Estimates from a network trained on simulations for materials that may not exist.

[ML-r2SCAN+U and HSE06] rhombohedral ScAsF₆ in R3̄: static relative permittivity = 12.5
[ML-r2SCANh] orthorhombic Sr₂IF₃ in Ima2: static relative permittivity = 8.2
[ML-r2SCAN] tetragonal LaYSc₂Bi₄O₁₂ in I4/mmm: static relative permittivity = 65.1
[ML-r2SCAN+U and HSE06] triclinic FeV(PO₄)₂(OH)₂ in P1̄: static relative permittivity = 12.7
[ML-r2SCAN and r2SCAN+rVV10] InS2 in C2/m: static relative permittivity = 11.9
[ML-r2SCAN+U and HSE06] triclinic KHC₅O₄S₂ in P1̄: static relative permittivity = 5.13
[ML-r2SCAN+U and HSE06] monoclinic NaMnAs₄O₁₂ in C2/m: static relative permittivity = 9.2
[ML-r2SCANh] orthorhombic AgCd₂BSe₄ in Pmn2₁: static relative permittivity = 9.8
[ML-r2SCAN] Cs2Sr2(CO3)3 in I213: static relative permittivity = 7.7
[ML-r2SCAN+U and HSE06] triclinic Ca₃Sr₂Fe(CO₃)₆ in P1̄: static relative permittivity = 7.9
[ML-r2SCAN] triclinic Na₄CdB₂SO₉ in P1̄: static relative permittivity = 7.4
[ML-r2SCAN] orthorhombic Na₂NiS₂ in Cmc2₁: static relative permittivity = 9.8
[ML-PBE0] orthorhombic HfGe₄O₁₀ in Pnnm: static relative permittivity = 15.8
[ML-r2SCAN and r2SCAN+rVV10] C11H11BF2O3S in P-1: static relative permittivity = 3.68
[ML-r2SCAN and r2SCAN+rVV10] orthorhombic La₂Se₂O in Cmc2₁: static relative permittivity = 17.6
[ML-r2SCAN] monoclinic Na₉Sc₂₆P₃N₃₆ in Pm: static relative permittivity = 22.7
[ML-HSEsol] monoclinic BiIn₃S₆ in P2₁/m: static relative permittivity = 43.0
[ML-r2SCAN] orthorhombic PbSiO₃ in Pbam: static relative permittivity = 19.4
[ML-HSEsol] rhombohedral LaBO₃ in R3̄c: static relative permittivity = 17.0
[ML-r2SCAN] tetragonal HgAl₂SiSb₄ in I4̄: static relative permittivity = 15.6
[ML-r2SCAN and r2SCAN+rVV10] Ag2Ga2Te3S in C2: static relative permittivity = 11.5
[ML-r2SCAN+U and HSE06] monoclinic Cd₂NiMoO₆ in P2₁: static relative permittivity = 23.4
[ML-PBEsol+U] MgMoF6 in R-3: static relative permittivity = 5.42
[ML-r2SCAN] trigonal MgTiBi₂O₆ in P3m1: static relative permittivity = 52.6